Estimates from a network trained on simulations for possibly hypothetical materials (not simulated directly)

When GaAs0.125Sb0.875/InP on GaAs(110) is calculated with ML-HSE06+SOC (remark: this method failed a lab check), the conduction band offset (second layer relative to the first layer) is -0.1 eV.

When I4/mmm Y2BiO2(001) on I4/m Ba2CaWO6(110) is calculated with ML-r2SCAN+rVV10 with HSE06 band edges (remark: this method failed a lab check), the Schottky barrier Φ_n is 0.2 eV.

When LaSn3S6 (P21/m) is calculated with ML-HSE06, the estimated energy band gap is 0.0 eV.

We ran ML-HSE06 on a-Ga27Ge21Se46Si6 (remark: a learned potential made the glass) and found that its estimated E_g excluding tail states is 2.1 eV.

We ran ML-r2SCAN+rVV10 on Bi2In2Se5 (P-3m1) and found that its estimated energy band gap is 0.0 eV.

When Cs2HoCl5 (Pnma) is calculated with ML-r2SCAN+rVV10, the electron effective mass is 2.0 m₀.

When Pm-3m NdHg(110) on Fd-3m Ge(100) is calculated with ML-r2SCAN+rVV10 with HSE06 band edges (remark: this method failed a lab check; 4f levels left out), the Schottky barrier Φ_n is 0.5 eV.

We ran ML-HSE06 on C8H18Si2 (P21/c) and found that its estimated energy band gap is 6.2 eV.